amorphous Ga0.2Sb0.36Se0.44 was studied in ML-HSE06 hybrid DFT (remark: a learned potential made the glass), where its predicted gap without tail states equals 1.66 eV. amorphous silicon aluminum oxynitride (Al/(Si+Al) = 0.13, N/(N+O) = 0.32) was studied in ML-r2SCAN meta-GGA (remark: a learned potential made the glass), where its predicted gap with tail states equals 3.87 eV. amorphous Si0.06As0.13Te0.64S0.17 was studied in ML-HSE06 hybrid DFT (remark: a learned potential made the glass), where its predicted gap without tail states equals 1.44 eV. amorphous Si0.31Se0.69 was studied in ML-r²SCAN+D3 (remark: a learned potential made the glass), where its predicted gap without tail states equals 2.38 eV. amorphous Si0.12As0.49Te0.12Se0.27 was studied in ML-r²SCAN+D3 (remark: a learned potential made the glass), where its predicted gap without tail states equals 1.48 eV. Within ML-HSE06 hybrid DFT, amorphous Ga0.1Se0.74S0.16 (remark: a learned potential made the glass) is found to have a predicted gap without tail states of 1.99 eV. amorphous silicon yttrium scandium oxynitride (Y/(Si+Y+Sc) = 0.3, Sc/(Si+Y+Sc) = 0.12, N/(N+O) = 0.12) was studied in ML-HSE06 hybrid DFT (remark: a learned potential made the glass), where its predicted gap with tail states equals 4.90 eV. Within ML-HSE06 hybrid DFT, amorphous Ta0.52Ge0.45Y0.03O2.245 (remark: a learned potential made the glass) is found to have a predicted gap with tail states of 4.82 eV. Within ML-r²SCAN+D3, amorphous Ge0.3Si0.07As0.23Te0.31Se0.09 (remark: a learned potential made the glass) is found to have a predicted gap without tail states of 1.12 eV. Within ML-r²SCAN+D3, amorphous Ge0.34Si0.27As0.39 (remark: a learned potential made the glass) is found to have a predicted gap without tail states of 1.48 eV. amorphous Al0.78Sc0.22O1.5 was studied in ML-r2SCAN meta-GGA (remark: a learned potential made the glass), where its predicted gap with tail states equals 4.18 eV. Within ML-HSE06 hybrid DFT, amorphous Ge0.51Sb0.19S0.3 (remark: a learned potential made the glass) is found to have a predicted gap without tail states of 1.49 eV. amorphous Si57Mg35Ta8 oxide was studied in ML-HSE06 hybrid DFT (remark: a learned potential made the glass), where its predicted gap with tail states equals 5.36 eV. amorphous Al56Si32Ta12 oxide was studied in ML-HSE06 hybrid DFT (remark: a learned potential made the glass), where its predicted gap with tail states equals 5.21 eV. amorphous Y41Si35Sr24 oxynitride with 5% N was studied in ML-r2SCAN meta-GGA (remark: a learned potential made the glass), where its predicted gap with tail states equals 3.84 eV. Within ML-HSE06 hybrid DFT, amorphous Si0.1As0.14Sb0.33Te0.43 (remark: a learned potential made the glass) is found to have a predicted gap without tail states of 1.32 eV.